1. In0.0625Al0.9375N/In0.125Al0.8125Ga0.0625N heterojunction (substrate: Al0.1875Ga0.8125N(0001)): ML-HSE06 with spin–orbit coupling (remark: this method failed a lab check) band offset CBM(second layer) − CBM(first layer) -0.45 eV
2. GaAs/Al0.125Ga0.875Sb on GaAs(001): ML-HSE06 with spin–orbit coupling (remark: this method failed a lab check) band offset CBM(second layer) − CBM(first layer) 0.16 eV
3. Zn0.375Cd0.625Se/CdSe heterojunction (substrate: InAs0.5625P0.4375(110)): ML-HSE06 with spin–orbit coupling (remark: this method failed a lab check) band offset CBM(second layer) − CBM(first layer) -0.11 eV
4. InAs0.875P0.125/In0.8125Al0.1875As0.75P0.25 heterojunction (substrate: Ge(110)): ML-HSE06 with spin–orbit coupling (remark: this method failed a lab check) band offset CBM(second layer) − CBM(first layer) 0.30 eV
5. GaAs0.9375P0.0625/Hg0.1875Zn0.5Mg0.3125S heterojunction (substrate: GaAs(001)): ML-HSE06 with spin–orbit coupling (remark: this method failed a lab check) band offset CBM(second layer) − CBM(first layer) -0.18 eV
6. Zn0.5625Cd0.4375S0.6875Se0.3125/Hg0.125Zn0.875Se heterojunction (substrate: Zn0.875Cd0.125Se(001)): ML-HSE06 with spin–orbit coupling (remark: this method failed a lab check) band offset CBM(second layer) − CBM(first layer) 0.02 eV
7. Zn0.5Cd0.5S0.1875Se0.5625Te0.25/GaAs0.9375P0.0625 on GaAs(001): ML-HSE06 with spin–orbit coupling (remark: this method failed a lab check) band offset CBM(second layer) − CBM(first layer) 0.24 eV
8. ZnS0.125Te0.875/In0.1875Al0.6875Ga0.125As0.5625Sb0.4375 heterojunction (substrate: GaAs(001)): ML-HSE06 with spin–orbit coupling (remark: this method failed a lab check) band offset CBM(second layer) − CBM(first layer) -0.36 eV